Estimates, from a fitted model

For each compound: ML-estimated electron affinity [eV]; ML-estimated thermal conductivity [W/(m K)]; ML-estimated volume modulus [GPa]
GeH₆CBr₃N (Pm3̄m) = 3.33 0.96 11.6
O10 Sr1 W3 = 4.75 2.14 90
Cd1 Cr3 Ga3 Se10 = 4.71 1.48 46.5
Cd1 Dy1 Rb1 Te3 = 1.96 0.76 21.1
C1 I3 Li5 N2 Sn1 = 2.99 1.24 17.0
BaK2SnTe4 = 3.51 0.72 16.1
Ag1 H4 N3 O2 Zr2 = 2.88 2.04 70
Cu1 Rb1 = 1.93 25.0 9.6